compound & symmetry & case & theory & remark & result \\
\hline
Sc$_4$Se$_3$SCl$_4$ & #11 & - & ML-r²SCAN+rVV10 & - & incompressibility 28.2 GPa \\
Ba3SrZn2W2O12 & R3m & I on O's site & ML-HSE & further charges may be stable & (+1/0) thermodynamic transition level above the valence band edge 3.72 eV \\
W$_3$C$_2$S$_2$ (10$\bar{1}$4) surface & #166 & - & ML-r²SCAN & - & E$_{vac}$ − E$_F$ 5.02 eV \\
amorphous La55Ba45 oxide & - & - & ML-r²SCAN with HSE06's shift & a learned potential made the glass; this method failed a lab check & predicted Tauc bandgap E$_g$ 4.23 eV \\
MoNb$_5$LaO$_{11}$ & #51 & - & ML-r²SCAN & - & modulus of rigidity 102 GPa \\
Ge/CdS grown on AlP$_{0.8125}$Sb$_{0.1875}$(110) & - & - & ML-HSE06 with spin–orbit coupling & this method failed a lab check & VBO (first layer relative to the second layer) 1.86 eV \\
Sb(0001) on MgGa2O4(001) (spinel structure) & - & - & ML-r²SCAN+rVV10 with HSE06 band edges & - & barrier height Φ$_{Bn}$ 1.91 eV \\
GaZn$_2$Sr (0001) surface & #166 & - & ML-r²SCAN & - & E$_{vac}$ − E$_F$ 2.17 eV \\
amorphous (Ta$_2$O$_5$)$_{0.71}$(Nb$_2$O$_5$)$_{0.18}$(La$_2$O$_3$)$_{0.11}$ & - & - & ML-r²SCAN+rVV10 & a learned potential made the glass & ΔE$_{form}$ -3.08 eV/atom \\
amorphous Ba$_{25}$C$_{75}$ (at.%) & - & - & ML-r²SCAN & a learned potential made the glass; the modulus is about 15% above a fully relaxed glass's & Young's modulus 45.8 GPa \\
PdBi$_2$–1L SnS$_2$ interface & - & - & ML-r²SCAN+rVV10 with HSE06 band edges & this method failed a lab check & barrier height Φ$_{Bn}$ 0.17 eV \\
Ba2Sr4YTaTe2O8 & C2/m & (001) surface, from the bulk band edges & ML-HSE & - & ionization potential (IP) 2.66 eV \\
amorphous (HfO$_2$)$_{0.71}$(TiO$_2$)$_{0.19}$(MgO)$_{0.1}$ & - & - & ML-r²SCAN & a learned potential made the glass & static dielectric constant 20.3 \\
La$_4$O$_4$TeS (01$\bar{1}$1) surface & #164 & - & ML-r²SCAN & - & surface energy γ 0.60 J/m2 \\
VNbCu$_6$Te$_8$ & #111 & osmium substituting for niobium ($\mathrm{Os_{Nb}}$) & ML-HSE & further charges may be stable & (0/-1) thermodynamic transition level above the valence band edge 0.90 eV \\
In$_8$La & #139 & - & ML-r²SCAN & - & incompressibility 46.0 GPa \\